Formula  Space group  Functional  Remark  Result
a-Ta-Ti-Si-O (cation ratio Ta:Ti:Si = 78:15:7)  -  ML-r2SCAN  a learned potential made the glass  static dielectric constant 18.3
Tl2SBr4Cl2  I4/mmm, #139  ML-r2SCAN+rVV10  -  conduction-band effective mass 0.49 m_0
(001) ZnCo4O5 surface  I4/m, #87  ML-r2SCAN+U  -  surface formation energy 0.92 J/m2
a-Nb-Zr-Y-O (cation ratio Nb:Zr:Y = 88:8:4)  -  ML-r2SCAN+rVV10  a learned potential made the glass  modulus of elasticity 71 GPa